Machine-learning estimates, not calculations

zinc blende GaAs in F-43m, B dopant on a Ga site next to a Nb dopant on a Ga site by surrogate hybrid DFT (HSE06) (remark: shallow levels aren't counted) => trap depth E$_c$ − E$_t$ (0/+) 0.67 eV
CuAu-I ordered InGaAs$_2$, Zr dopant on an In site next to an In monovacancy, an ordered alloy by ML-predicted hybrid DFT (HSE06) (remark: shallow levels aren't counted) => trap depth E$_c$ − E$_t$ (2−/−) 0.07 eV
bixbyite In$_2$O$_3$ in Ia-3, Be dopant on an In site next to an In monovacancy by ML-hybrid DFT (HSE06) (remark: shallow levels aren't counted) => trap depth E$_c$ − E$_t$ (0/+) 1.5 eV
alpha-quartz SiO$_2$, Te dopant on an O site next to an O monovacancy by ML-hybrid DFT (HSE06) (remark: shallow levels aren't counted) => trap depth E$_c$ − E$_t$ (0/2+) 4.95 eV
4H-SiC in P63mc, Al on Si's site next to Zn on C's site by surrogate hybrid DFT (HSE06) (remark: shallow levels aren't counted) => trap depth E$_c$ − E$_t$ (0/+) 2.44 eV
rutile SnO2 in P42/mnm, B on Sn's site next to Se on O's site by surrogate hybrid DFT (HSE06) (remark: shallow levels aren't counted) => trap depth E$_c$ − E$_t$ (+/3+) 1.57 eV
HfZrO$_4$ in Pc, Sc dopant on a Zr site next to an O monovacancy, an ordered alloy by ML-predicted hybrid DFT (HSE06) (remark: shallow levels aren't counted) => trap depth E$_c$ − E$_t$ (+/2+) 5.12 eV
diamond (C), substitutional B next to F at an interstitial site by estimated hybrid DFT (HSE06) (remark: shallow levels aren't counted) => trap depth E$_c$ − E$_t$ (2−/−) 3.62 eV
w-AlN, As dopant on a N site next to H at an interstitial site by ML-hybrid DFT (HSE06) (remark: shallow levels aren't counted) => trap depth E$_c$ − E$_t$ (−/+) 2.23 eV
romarchite (SnO), As dopant on an O site next to a Ga dopant on a Sn site by ML-predicted hybrid DFT (HSE06) (remark: shallow levels aren't counted) => trap depth E$_c$ − E$_t$ (−/0) 0.04 eV
monoclinic ZrO$_2$, Ba dopant on a Zr site next to a Ta dopant on a Zr site by ML-estimated hybrid DFT (HSE06) (remark: shallow levels aren't counted) => trap depth E$_c$ − E$_t$ (+/2+) 4.67 eV
ferroelectric orthorhombic HfO$_2$, Li dopant on a Hf site next to a Ta dopant on a Hf site by surrogate hybrid DFT (HSE06) (remark: shallow levels aren't counted) => trap depth E$_c$ − E$_t$ (0/+) 5.04 eV